A fitted model's guesses for possibly hypothetical materials (not first-principles results)

We ran an ML model of a dielectric-dependent hybrid + SOC on the junction between β-AlGaO3 and β-Al1.5In0.25Ga0.25O3, strained to β-Al0.75Ga1.25O3 (001) (remark: this method failed a lab check) and found that its hole barrier from the first layer into the second is 0.13 eV.
We ran ML-r2SCAN+rVV10 with HSE06 band edges on I4/mmm Rb2CaH4(001) on Pm-3m BaZrO3(110) and found that its valence offset (film less substrate) is 1.31 eV.
When a (011)-oriented surface of CO2 (space group Ibam) (from the bulk band edges) is calculated with ML-DFT (r2SCAN), the ionization energy is 9.34 eV.
When the (100) surface of Ag2BeIn2S5 (space group Pna21) (from the bulk band edges) is calculated with ML-DFT (r2SCAN), the ionization energy is 5.97 eV.
We ran ML-hybrid DFT (HSE06) on the (11-26) surface of Ca4TaO6 (space group R-3c) (from the bulk band edges) and found that its ionization energy is 2.80 eV.
When LuLa3BaSi3O13 (space group P63) is calculated with ML-DFT (r2SCAN), the bulk modulus is 121 GPa.
We ran ML-r2SCAN+rVV10 with HSE06 band edges on a Br interstitial (Br_{i}) in Ag3Cd4LiBr12 (space group P-1) (remark: further charges may be stable) and found that its transition level above valence band (0/-1) is 1.27 eV.
When YSiBO5 (space group C2/c) is calculated with ML-hybrid DFT (HSE06), the electronic permittivity is 3.16.
We ran ML-DFT (r2SCAN) on Be2Pu6Te3P2Se3 (space group Pmm2) and found that its bulk modulus is 60 GPa.
We ran ML-r2SCANh on LaLi7O6 (space group R3) and found that its electronic permittivity is 3.14.
When PdTb6Se5 (space group C2/m) is calculated with ML-DFT (r2SCAN) (remark: 4f levels left out), the estimated band gap is 0.00 eV.
When vacancy-mediated N self-diffusion in Si8CN7 (space group Fm-3m) (path: the easiest) is calculated with ML-r2SCAN on a learned potential's paths, the migration barrier is 3.50 eV.
We ran ML-DFT (r2SCAN) on the (P_Zr + Zr_P) defect complex in Zr7PS12 (space group R-3) (charge: 0) and found that its energy to exchange two nearby atoms is 3.60 eV.
We ran ML-hybrid DFT (HSE06) on TiZr3Mn4O12 (space group Pm) and found that its static permittivity is 32.7.
We ran ML-r2SCAN+rVV10 on a film of Sn(100) on rutile-type OsO2(110) (remark: this method failed a lab check) and found that its work of separation is 1.83 J/m².
We ran ML-hybrid DFT (HSE06) on NiBa2TeO6 (space group Fm-3m) and found that its electronic permittivity is 4.07.